Neural-network predictions for known or invented materials (not first-principles results)

Compound; Space group; Theory; Reflectance at a wavelength of 633 nm [%]
Zn3BiCa3; C2/m, monoclinic; ML-DFT-r2SCAN; 53.1
TaRhNiLa; R3m, rhombohedral; ML-DFT-r2SCAN; 54.7
AlY5Si2; I4/mcm, tetragonal; ML-DFT-r2SCAN; 50.3
Al2IrRh; P4/mmm, tetragonal; ML-DFT-r2SCAN; 46.3